Machine-learning estimates, not calculations

Formula; Functional; Work of separation [J/m²]
tetragonal MoSi2(001)/β-W(100) junction; ML-estimated r2SCAN+rVV10; 5.05